Rough figures, taken from calculations and perturbed at random

Formula & Case & Functional & Kinetic barrier to long-range diffusion (in all three dimensions) [eV] \\
\hline
GaP & 0 state of Zn_i, zinc-blende & approximate HSE06 & 1.22 \\